Approximate values from a learned model for known or invented materials (not calculations).

Ba3Fe4O9 in #2, Mn_Fe defect, in the growth that favours it most by ML-r2SCAN with HSE06 band edges (remark: further charges may be stable) => formation energy (EF = Eg/2) 0.63 eV
FeP2 (iron diphosphide) in #58, Si_P defect, in the growth that favours it most by ML-r2SCAN with HSE06 band edges (remark: further charges may be stable) => formation energy (EF = Eg/2) 1.06 eV